Estimated by a model fitted to DFT

wurtzite GaN [P63mc], first-neighbour pair formed by an interstitial Ga atom and one Ge atom in place of a host Ga atom; surrogate HSE06; binding energy of the pair in charge state 0 0.37 eV
rutile SnO2 [P42/mnm], C_O-N_O complex; ML-estimated HSE06; neutral-state association energy 2.71 eV
tetragonal SrTiO3 [I4/mcm], Br substituting for O next to an extra, interstitial Cl atom; ML-estimated HSE06 (remark: shallow levels aren't counted); transition level above valence band (+4/+2) 0.49 eV
2H-MoS2, Sn replacing a Mo atom beside Ba at a Mo site; estimated HSE06 (remark: shallow levels aren't counted); (0/-1) level measured from the valence band maximum 0.3 eV
zinc-blende GaP, Ba_Ga-H_i complex; ML-predicted HSE06; pair binding energy at total charge +1 0.83 eV
wurtzite ZnO, 1NN complex of an extra H atom between lattice sites with As on the O sublattice; ML-predicted HSE06 (remark: shallow levels aren't counted); position of the +2/+1 level above the VBM 0.38 eV
zinc-blende AlAs, Sb at a site normally held by Al as a nearest neighbour of substitutional C on the As site; ML-estimated HSE06 (remark: shallow levels aren't counted); transition level for 0/-1 relative to the VBM 1.66 eV
HfO2, Be on Hf moving with a neighbouring V_Hf with charge -6, polar orthorhombic; ML-predicted HSE06; migration barrier 1.97 eV
monoclinic ZrO2, complex of sodium substituting for zirconium and zirconium on the oxygen site; ML-estimated HSE06 (remark: shallow levels aren't counted); -1/-2 transition level relative to the CBM (downward) 0.88 eV
zinc-blende ZnSe, nearest-neighbor pair of P on the Se site and In at a Zn site; surrogate HSE06; complex binding energy, In_Zn(+1) + P_Se(-1) → In_Zn–P_Se(0) 0.73 eV
rutile TiO2, As_Ti-Ti_i pair; estimated HSE06 (remark: shallow levels aren't counted); transition level below conduction band (+1/0) 0.17 eV
4H-SiC [P63mc], nitrogen interstitial beside substitutional magnesium on the silicon sublattice; surrogate HSE06; fixed-charge binding energy (q = +1) 2 eV
Si-I, Te_Si substitutional defect and one Co atom in an interstitial position side by side; ML-HSE06 (remark: shallow levels aren't counted); ε(+2/+1) above the valence band maximum 0.33 eV
CaF2 [Fm-3m], interstitial Te with charge +6, fluorite-type; surrogate HSE06; rate-limiting migration barrier 3.33 eV
α-quartz SiO2, complex of calcium substituting for silicon and a Ge_Si substitution; ML-HSE06 (remark: shallow levels aren't counted); 0/-1 thermodynamic level (from VBM) 2.53 eV
Al2O3 [R-3c], migration of interstitial cobalt, corundum, charge 0; ML-r2SCAN; diffusion barrier 1.7 eV
In0.5Ga0.5As, with In and Ga in alternate (001) planes (the real alloy is mostly random), Na occupying one In site adjacent to one Te atom in place of a host As atom; surrogate HSE06; binding energy, neutral complex from neutral partners 1.29 eV
crystalline InGaZnO4, with Ga and Zn ordered in rows, nearest-neighbor pair of an O interstitial and an extra, interstitial K atom; estimated HSE06 (remark: shallow levels aren't counted); charge transition level (+2/+1) below the conduction band minimum 2.71 eV
bulk hexagonal BN, O on the N sublattice next to As on the B sublattice; ML-estimated HSE06; binding energy, neutral complex from neutral partners 2.14 eV
quartz-type GeO2, Sc on Ge's site next to Zn on Ge's site; surrogate HSE06; association energy for Sc_Ge(0) + Zn_Ge(0) → Sc_Ge–Zn_Ge(0) 1.4 eV
monoclinic Ga2O3, one Re atom in place of a host Ga atom and Zr occupying one Ga site side by side; ML-HSE06 (remark: shallow levels aren't counted); +2/+1 level relative to the VBM 3.17 eV
zinc-blende ZnS [F-43m], single Nb atom replacing Zn paired with a single Ga atom replacing Zn at nearest-neighbour distance; surrogate HSE06; binding energy (positive if they attract) (Ga_Zn(+1) + Nb_Zn(0) → Ga_Zn–Nb_Zn(+1)) 0.13 eV
β-Si3N4, Hf on Si's site next to interstitial C; estimated HSE06; energy released by the reaction Hf_Si(0) + C_i(+1) → Hf_Si–C_i(+1) 0.58 eV
BAs [F-43m], N in interstitial configuration [0], zinc-blende; ML-predicted HSE06; hopping barrier for long-range diffusion 1.73 eV
diamond, O substituting for C next to substitutional Sr on the C sublattice; surrogate HSE06; binding energy (Fermi level at the valence band's top) 3.42 eV
2H-WS2 [P63/mmc], complex of Ti at a site normally held by W and an extra N atom between lattice sites at nearest-neighbour separation; surrogate HSE06 (remark: shallow levels aren't counted); 0/-1 level relative to the VBM 0.37 eV
wurtzite AlN, nearest-neighbor pair of an extra, interstitial carbon atom and boron at an aluminum site; ML-predicted HSE06; binding energy (positive if they attract) (between neutral defects) 1.86 eV
HfSiO4 [I41/amd], S on interstitial sites [0], zircon-type; ML-predicted r2SCAN; activation energy for migration 0.49 eV
cubic Sc2O3 [Ia-3], Lu_Sc-Ti_Sc complex; ML-HSE06; binding energy associated with Lu_Sc(0) + Ti_Sc(+1) → Lu_Sc–Ti_Sc(+1) 0.05 eV
cubic Y2O3, Ag_Y-Ni_Y pair; ML-predicted HSE06; pair binding energy at total charge -1 0.75 eV
rock-salt TiN, Pd_N-V_N pair; estimated r2SCAN; kinetic barrier to long-range diffusion 3.37 eV
SiGe [F-43m], P migration by the interstitial mechanism, ordered zinc-blende, charge +3; surrogate r2SCAN; migration energy 1.35 eV